Neural-network predictions for materials that may not exist (not simulated directly).

With ML-r2SCAN+rVV10, we obtain for amorphous Al0.73Ba0.27O1.365 (remark: a learned potential made the glass) a density of 3.80 g/cm³.

Calculations on the (001) surface of Ti3CoPt2 [P4/mmm] with ML-DFT-PBEsol yield a surface energy of 2.18 J/m2.

With an ML model of the study of a defect (r2SCAN, against HSE06's band edges), we obtain for interstitial H in Cu6Zn3Sn3Se4S8 [Cm] (remark: further charges may be stable) a defect's formation energy in mid-gap, under the growth that favours it of 1.42 eV.

Calculations on LuNi2Si [I41/amd] with ML-r2SCAN, from the Fermi surface yield a mean plasma frequency of 2.83 eV.